Properties predicted by machine learning (not first-principles results):

Q: What does ML-DFT (r2SCAN) give for a (001)-oriented Sc₄N₃H₃ surface [No. 12]?
A: The IP is 4.9 eV.

Q: What does ML-DFT (r2SCAN) give for a dilute Ag solute in Ir [Fm-3m]?
A: The solution energy referenced to the solute's elemental chemical potential is 1.6 eV.

Task: estimate the ML-DFT (r2SCAN) result for ordered Ti₂Tl₃Te₄.₅S₁.₅ [No. 186].
Answer: modulus of rigidity 11 GPa

Q: What does ML-DFT (r2SCAN) give for a-La₂O₃–Ga₂O₃–SiO₂–WO₃ (52.1 mol% La₂O₃, 18.8 mol% Ga₂O₃, 20.5 mol% SiO₂, 8.5 mol% WO₃) (remark: a learned potential made the glass)?
A: The dielectric constant κ (static) is 20.

Task: estimate the ML-hybrid DFT (HSE06) result for C₂₁H₁₄BrNO [No. 2].
Answer: estimated energy band gap 3.1 eV

Task: estimate the ML-r2SCAN+rVV10 result for bilayer MoNI3 (remark: this method failed a lab check).
Answer: work of adhesion (Wad) 0.22 J/m^2

Task: estimate the ML-r2SCAN+rVV10 result for a-Nb₂O₅–HfO₂–La₂O₃–TiO₂ (30.6 mol% Nb₂O₅, 45.8 mol% HfO₂, 8.3 mol% La₂O₃, 15.3 mol% TiO₂) (remark: a learned potential made the glass).
Answer: tensile modulus 99 GPa

Q: What does ML-DFT (r2SCAN) give for amorphous SiO2/HfO2 with an oxide layer of Gd (remark: a learned potential made the glass; this method failed a lab check; the HfO2 is largely crystalline)?
A: The threshold-voltage change (ΔVTH) is -0.45 V.

Q: What does ML-DFT (r2SCAN) give for Mg3Cu2H [I4/mmm]?
A: The K0 is 67 GPa.

Q: What does ML-DFT (r2SCAN) give for Y₂ScPd₈Au₃ [No. 8]?
A: The intrinsic resistivity at 300 K is 12 micro-ohm cm.

Task: estimate the ML-hybrid DFT (HSE06) result for GaSbS₄ [No. 10].
Answer: high-frequency dielectric constant 7.4

Task: estimate the ML-r2SCAN+rVV10 with HSE06 band edges result for H at an interstitial site (Hᵢ) in Rb₄NpPu₃S₈ [No. 166] (remark: further charges may be stable).
Answer: (0/−) charge transition level above the VBM 1.2 eV

Task: estimate the ML model of a dielectric-dependent hybrid+SOC result for LaScO₃/LaLu₀.₂₅Al₀.₇₅O₃, pseudomorphic on PbTiO₃(001) (remark: this method failed a lab check).
Answer: valence band offset of LaScO₃ with respect to LaAl₀.₇₅Lu₀.₂₅O₃ -0.1 eV

Q: What does ML-DFT (r2SCAN) give for amorphous SiO2/HfO2 with an oxide layer of 50% Al and 50% La, at 3.6×10¹⁴ cations/cm² (remark: a learned potential made the glass; this method failed a lab check; the HfO2 is largely crystalline)?
A: The threshold-voltage change (ΔVTH) is -0.35 V.

Q: What does ML-r2SCAN+U give for AgNaF4 [P21/c]?
A: The valence-band hole effective mass is 6 mₑ.

Q: What does ML-r2SCAN+rVV10 with HSE06 band edges give for monolayer HfS2 on In(101) (remark: this method failed a lab check)?
A: The ΦBn is 0.2 eV.

Task: estimate the ML-r2SCAN+rVV10 with HSE06 band edges result for Fm-3m Cu(111) on Fd-3m Ge(100) (remark: this method failed a lab check).
Answer: ΦBn 0.7 eV

Task: estimate the ML-DFT (r2SCAN) result for Ca₄Ga₁₅Si₅Ir₃Rh [No. 1].
Answer: plasma energy 2.9 eV

Q: What does ML-DFT (r2SCAN) give for SrGaBiAu₂Se₄ [No. 29]?
A: The valence-band hole effective mass is 0.8 mₑ.

Task: estimate the ML-r2SCAN+rVV10 result for MgCl₂(0001) (P3̄m1)/Cu₂S(101) (P4₃2₁2) (remark: this method failed a lab check).
Answer: ideal work of separation (W_sep) 0.2 J/m^2

Q: What does ML-DFT (r2SCAN) give for Ca₂Co₂AlN [No. 71]?
A: The plasma energy is 2.6 eV.

Task: estimate the ML-hybrid DFT (HSE06) result for the (010) surface of Sb3VO7 [P-1] (from the bulk band edges).
Answer: IP 6.6 eV

Task: estimate the ML-HSE06 on a learned potential's paths result for V_O migration in Cu₅O₆ [No. 10] (ion charge: -2, path: the easiest).
Answer: migration energy ΔEm 1.0 eV

Task: estimate the ML-DFT (r2SCAN) result for ScOH [No. 14].
Answer: κL (avg., isotopically pure, 300 K, r2SCAN-BTE) 20 W/m-K